Estimated by a model fitted to DFT

Calculations on the F_N-Be_i complex in wurtzite GaN with estimated HSE06 (remark: shallow levels aren't counted) yield a ε(+2/0) − E_V of 2.94 eV.
Calculations on Al on Ge's site next to Lu on Si's site in zinc-blende SiGe (space group F-43m) (an ordered alloy) with estimated HSE06 (remark: shallow levels aren't counted) yield a -1/-2 thermodynamic level (from VBM) of 0.91 eV.
With ML-estimated r2SCAN, we obtain for Fe_i, q = +1 in rutile GeO2 a migration enthalpy of 0.39 eV.
With estimated HSE06, we obtain for the Ca_Si-O_N pair in beta-Si3N4 (remark: shallow levels aren't counted) a ε(+1/0) − E_V of 0.64 eV.
Calculations on P on Si's site next to interstitial Na in diamond cubic Si (space group Fd-3m) with ML-predicted HSE06 (remark: shallow levels aren't counted) yield a ε(+2/0) above the valence band maximum of 0.84 eV.
With ML-estimated HSE06, we obtain for the Sr_Zn-O_i complex in InGaZnO4 (space group P2/m) (an ordered alloy) (remark: shallow levels aren't counted) a transition level above valence band (+1/0) of 0.83 eV.
With ML-estimated HSE06, we obtain for Fe migration by the vacancy mechanism in SnO2 (space group P42/mnm) (rutile, on Sn's site, paired with a vacancy of Sn, charge -5) an energy barrier for diffusion (excluding formation) of 2.03 eV.
With ML-predicted HSE06, we obtain for Lu in place of one B atom next to an extra, interstitial F atom in bulk hexagonal BN a binding energy of the complex formed via Lu_B(0) + F_i(0) → Lu_B–F_i(0) of 2.51 eV.
With ML-estimated HSE06, we obtain for substitutional K on the Al sublattice paired with substitutional La on the Al sublattice in zinc-blende AlAs (remark: shallow levels aren't counted) a thermodynamic charge transition level (+2/0) from the valence band of 0.18 eV.
Calculations on C on the Se site next to an O_Se substitution in 2H-WSe2 with surrogate HSE06 yield a stabilization energy of the pair in C_Se(-2) + O_Se(0) → C_Se–O_Se(-2) of 0.01 eV.
With estimated HSE06, we obtain for Ge on the Cd sublattice and a single Cd vacancy on neighbouring sites in zinc-blende CdTe a binding energy for all-neutral constituents of 1.88 eV.
Calculations on C on P moving with a neighbouring V_P, q = -2 in zinc-blende GaP with ML-estimated HSE06 yield a hopping barrier for long-range diffusion of 2.7 eV.
With ML-estimated r2SCAN, we obtain for Ga migration by the vacancy mechanism in In2O3 (space group Ia-3) (bixbyite, on In's site, paired with a vacancy of In, charge -3) a migration enthalpy of 2.13 eV.
With ML-predicted HSE06, we obtain for Sb on In's site next to interstitial Cu in cubic InP (space group F-43m) an association energy for Sb_In(+1) + Cu_i(+1) + 2 e⁻ → Sb_In–Cu_i(0) of 0.02 eV.
Calculations on the nearest-neighbour pair of Y occupying one Al site and one Na atom in place of a host Al atom in α-Al2O3 with estimated HSE06 (remark: shallow levels aren't counted) yield a E(0/-1) − E_VBM of 1.31 eV.
With surrogate HSE06, we obtain for a single H interstitial directly beside Fe at an interstitial site in diamond-cubic Ge (space group Fd-3m) a binding energy (positive if they attract) (Fermi level at the valence band's top) of 0.31 eV.